Surrogate-model predictions

Crystal, Theory, Remark, Work of separation [J m-2]
tetragonal TiGa3 (001)/cubic RbI (100) interface, ML-predicted r2SCAN+rVV10, this method failed a lab check: work of separation, 0.48
orthorhombic PdSi (101)/cubic KHgF3 (110) interface, ML-predicted r2SCAN+rVV10, this method failed a lab check: work of separation, 1.6
rhombohedral Fe2O3 (0001)/trigonal CaI2 (0001) interface, ML-predicted r2SCAN+rVV10, -, 0.31
orthorhombic CaAg (001)/cubic Rb2Se (111) interface, ML-predicted r2SCAN+rVV10, this method failed a lab check: work of separation, 0.41